C15H15VO3 (P21, no. 4) by ML-r2SCAN+rVV10 => hole effective mass 14.7 mₑ
K2LiGaAs2 (R-3c) by ML-r2SCAN => hole effective mass 0.92 mₑ